Machine-learned estimates follow: all values approximate what the named method would give, and none is a calculation or measurement. Some random noise has been added.

We report the ML-r²SCAN relaxed work of separation (impurity left on the energetically preferred surface) for SiO2(101) (α-cristobalite type) covered first with 12.2 oxygen atoms per square nanometre and then with Cu(111) (remark: not checked against measurements) as 0.1 J/m^2.
The trapping energy (energy released when the neutral cluster binds one more neutral interstitial) obtained with ML-HSE for the complex formed when a single fluorine interstitial joins a vacancy decorated with one In on adjacent substitutional sites in diamond cubic Si is 2.22 eV.
With the ML-HSE functional, the binding energy of the complex (neutral pair from neutral constituents, energy released on pairing) for a vacancy of W next to Ni on W's site in 2H-WS2 (P63/mmc) works out to 0.4 eV.
The ML-HSE binding energy E_b (positive if bound) for neutral pair from neutral constituents for a Br-for-Ge substitution paired with S in an interstitial position in zincblende SiGe (F-43m, #216, ordered alloy) is 2.94 eV.
System: a nearest-neighbor Ag(i)–P(Cd) pair in CdTe (cadmium(II) telluride); functional: ML-HSE; E_b for neutral defects (energy cost of separating the pair): 1.1 eV.
For TaN-terminated TaN(10-11) (tungsten carbide type) coated with Pd(001), with 3.3e14 atoms/cm² of oxygen at the boundary (remark: not checked against measurements), the relaxed separation energy per unit area expected from ML-r²SCAN is 1.4 J/m^2.
Entry for an interface holding nitrogen at an areal density of 13.1 nm^-2 between Pd(111) and A-type sesquioxide-type La2O3(0001) (remark: not checked against measurements): ML-r²SCAN relaxed separation work = 0.11 J/m^2.
Result for the palladium–sodium complex (Pd_Ge–Na_Si) in zinc-blende Si0.5Ge0.5 (an ordered alloy), ML-HSE level, association energy (energy released on pairing) for neutral defects: 1.66 eV.
The ML-HSE result for the pairing energy (neutral pair from neutral constituents, energy cost of separating the pair) of phosphorus incorporated on the silicon sublattice adjacent to tungsten incorporated on the germanium sublattice in zinc-blende Si₀.₅Ge₀.₅ (ordered alloy structure) is about 1.9 eV.
When Sb incorporated on the Ge sublattice neighboring the F interstitial (Sb_Ge–F_i) in zinc blende Si0.5Ge0.5 (F-43m, compositionally ordered alloy) is treated with ML-HSE, the E_bind for neutral pair from neutral constituents (positive if bound) is 1.6 eV.
With exchange and correlation described by ML-r²SCAN, the energy of segregation (dopant at the optimal interface site minus dopant in the semiconductor) for an extra oxygen atom between lattice sites placed at the La5Si3-on-Si(001) interface (remark: an idealized interface) is -1.85 eV.
The ML-r²SCAN number for the energy of segregation (dopant at the optimal interface site minus dopant in the semiconductor) of interstitial carbon at the plane of contact between ZrMo2 and Si(110) (remark: an idealized interface) is -2.9 eV.
In ML-HSE, the binding energy of the complex for neutral defects (> 0 is attractive) associated with the Co-H pair (Co_Ge–H_i) in zincblende Si0.5Ge0.5 (ordered alloy phase) is 1.8 eV.
Method: ML-r²SCAN; property: dopant segregation energy (positive if the dopant prefers the semiconductor interior to every interface site); structure: antimony on the Si sublattice at the Si(001) face beneath a layer of Hf (remark: an idealized interface); value: -1.29 eV.
The entry for a dopant-vacancy complex of composition SbV in diamond-cubic germanium with an interstitial iron atom attached records the ML-HSE interstitial binding energy (relative to the existing neutral cluster and a distant neutral interstitial, positive if bound) as 3.8 eV.
As for Ag(001) bonded to TaN(10-10) (tungsten carbide type) with a sheet density of 1.3e15 chromium atoms per cm² in between (remark: not checked against measurements), the relaxed adhesion energy (work per area to split the interface, minimized over which surface keeps the impurity) with ML-r²SCAN comes out at 2.52 J/m^2.
ML-HSE pair binding energy (energy cost of separating the pair) for neutral pair from neutral constituents for the Hf(Mo)–Pd(i) pair in molybdenite (molybdenum disulfide) (P63/mmc): 1.3 eV.
